compound	symmetry	system	method	remark	result
Cd2In3Ag2AsSe6	P4mm, no. 99	-	ML-DFT (r2SCAN)	-	r2SCAN high-frequency relative permittivity 8.1
Hf	P63/mmc	dilute Se solute	ML-DFT (r2SCAN)	-	solution enthalpy referenced to the pure solute element -0.31 eV
pentatitanium trisilicide (10-10) (P63/mcm) contact to aluminum nitride (11-20) (P63mc)	-	-	ML-r2SCAN+rVV10 with HSE06 band edges	this method failed a lab check	Schottky barrier to the conduction band 2.36 eV
1L-MoSSe (Se side down)/zirconium(10-10) interface	-	-	ML-r2SCAN+rVV10 with HSE06 band edges	this method failed a lab check	Schottky barrier to the conduction band 0.82 eV
Ni(001) on Ta2O5(111) (B-type pentoxide structure)	-	-	ML-r2SCAN+rVV10 with HSE06 band edges	-	Schottky barrier to the conduction band 1.11 eV
ordered In0.5Ga0.5Te	I4/mcm, no. 140	neutral Te monovacancy, Te-rich	ML-r2SCAN+rVV10	-	formation energy E_f 2.16 eV
Mg2ScIn6Ir3Ru4Rh8	P4/mmm	-	ML-DFT (r2SCAN)	-	ΔHf -0.35 eV per atom
MgCoGa4	Pmma, no. 51	-	ML-DFT (r2SCAN)	-	K0 89 GPa
Sr3CoFeO6	C2/c, no. 15	-	ML-r2SCAN+U	-	effective mass of electrons 14.4 m0
junction between SrZr0.5Ti0.5O3 and KNb0.25Sb0.75O3, (001) orientation, at the in-plane lattice constant of AgNbO3	-	-	an ML model of a dielectric-dependent hybrid + spin-orbit coupling	this method failed a lab check	valence band offset of the first layer with respect to the second layer 0.44 eV
HfMn4Pt15	P4/mmm, no. 123	single Mn ↔ Pt site swap, charge: 0	ML-DFT (r2SCAN)	-	formation energy of a close antisite pair 0.52 eV
CsPO2NH	R-3, no. 148	-	ML-hybrid DFT (HSE06)	-	predicted bandgap energy 6.74 eV
amorphous As13Si12Te65S10	-	-	ML-hybrid DFT (HSE06)	a learned potential made the glass	predicted electronic band gap ignoring tail states 1.50 eV
Pd4Se	P-421c, no. 114	(001) slab	ML-r2SCAN+rVV10	-	surface energy per unit area 1.46 J m-2
La2Fe2S5	Cmc21, no. 36	(111) slab, from the bulk band edges	ML-DFT (r2SCAN)	-	ionization potential 4.59 eV
CrNbO4	I41/amd, no. 141	-	ML-DFT (r2SCAN)	-	K0 226 GPa
Mn3Zn3MoWO10	C2/m, no. 12	-	ML-DFT (r2SCAN)	-	ΔHf -1.86 eV per atom
Ga2TiO5	P21, no. 4	(001) slab	ML-DFT (r2SCAN)	-	ionization potential 7.34 eV
PbTiO3/Ba0.5Pb0.5SnO3 on AgNbO3(001)	-	-	an ML model of a dielectric-dependent hybrid + spin-orbit coupling	this method failed a lab check	conduction band offset of the second layer with respect to the first layer -0.18 eV
GaS2	Pa-3, no. 205	(210) slab	ML-r2SCAN+rVV10	-	workfunction 5.45 eV
non-crystalline Sn7As11Se82	-	-	ML-r2SCAN+rVV10	a learned potential made the glass	energy of formation -0.02 eV per atom
Y3AlSbN5	P21/m, no. 11	single Al ↔ Y site swap, charge: 0	ML-DFT (r2SCAN)	-	formation energy of a close antisite pair 2.24 eV
BiGaO3	R-3c, no. 167	Bi vacancy (V_Bi) diffusion, ion charge: 2, path: the easiest	ML-HSE06 on a learned potential's paths	-	diffusion barrier 3.11 eV
Ac3Nb2N5S2	P21/c, no. 14	-	ML-hybrid DFT (HSE06)	-	optical permittivity ε_opt 7.98